Estimated by a model fitted to DFT

- tetragonal Th2N2Te(101) with a cubic PdCu3(110) overlayer: ML-estimated r2SCAN+rVV10 (remark: this method failed a lab check: work of separation) ideal work of separation 1.67 J m-2
- cubic Nb(110) with a tetragonal RuO2(110) overlayer: ML-estimated r2SCAN+rVV10 ideal work of separation 4.74 J m-2
- cubic CdTe(110) with an orthorhombic MoO3(100) overlayer: ML-estimated r2SCAN+rVV10 ideal work of separation 0.19 J m-2
- orthorhombic NaAlF4(010) with a tetragonal ZrO2(100) overlayer: ML-estimated r2SCAN+rVV10 ideal work of separation 1.31 J m-2
- Pnma Co2Si(001) on Im-3m Nb(100): ML-estimated r2SCAN+rVV10 ideal work of separation 4.44 J m-2
- tetragonal TiAl(101) with a cubic Co(111) overlayer: ML-estimated r2SCAN+rVV10 ideal work of separation 4.41 J m-2
- rhombohedral KErTe2(0001) with a cubic TbHg(100) overlayer: ML-estimated r2SCAN+rVV10 (remark: this method failed a lab check: work of separation) ideal work of separation 0.92 J m-2
- Fm-3m Co2FeSi(110) on P4/nmm PbClF(001): ML-estimated r2SCAN+rVV10 (remark: this method failed a lab check: work of separation) ideal work of separation 0.61 J m-2